Rough figures, taken from calculations and perturbed at random

- monoclinic HfO2, Ca on the Hf site beside Al on the Hf site: approximate HSE06 (remark: the host may rearrange around Al_Hf–Ca_Hf(0); the host may rearrange around Al_Hf–Ca_Hf(-1)) E(0/-1) − E_VBM 0.2 eV